Estimates, from a fitted model

# ML-estimated band gap [eV]
Nd0.97Pr0.03VO4, 3.56
Sr0.97Ba0.03MnO3, 2.48
AlGa3S6, 3.32
Ga0.68In0.32As0.1P0.9, 2.04
BeI0.08Br1.92, 6.31
SrAgPF, 1.34
hexagonal Zn0.78Cd0.22O (P6_3mc, hexagonal), 2.70
LiH2SBr, 4.98
RbHgSbS3, 2.20
Ba1.5Sr0.5Zn0.2B2S5.2, 3.43
Al0.98Cd0.02Te0.02As0.98, 2.21
orthorhombic CsGePrS4 (P2_12_12_1, orthorhombic), 3.28
LaMoN3, 1.08
Cd0.13In0.96Te0.04As0.87, 0.46
Sr6Ni3B2N8, 1.26
Ga5Te3P3, 1.38